Estimates, from a fitted model

Columns: ML-estimated lattice constant [Å]; ML-estimated thermal conductivity κ [W/(m K)]; ML-estimated bulk modulus B [GPa]; ML-estimated volume per atom [Å³ per atom]
P1 Si1 Zr2 (P6₃/mmc) 3.691 23 139 18.1
P6₃/mmc Nb₂As₀.₈₅S₀.₁₅C 3.305 22 211 14.0
F1 Mn1 P1 Sr1 (P4/nmm) 4.083 4.6 61 18.6
Ni2 Rh1 (P4/mmm) 2.976 90 210 12.0
Co1 Si1 Sn1 (F4̄3m) 5.778 50 139 16.1
Al1 Mn1 O8 V4 (Fd3̄m) 8.83 5.2 181 10.5
Ca1 Ga4 In1 (P6/mmm) 4.877 23 55 21
Ge1 Mn2 Si1 Y1 (I4/mmm) 4.001 10 104 16.6
I-42d Zn0.9Ca0.1GeAs2 5.960 5.0 69 23
Au1 F6 H6 N2 S4 Sb1 (Pa3̄) 10.06 0.9 14.4 14.2
I4122 Li0.2Cd0.96Zn0.04P2 9.16 2.2 54 21
Cd2 P2 Ti1 (P3̄m1) 3.879 2.6 77 19.9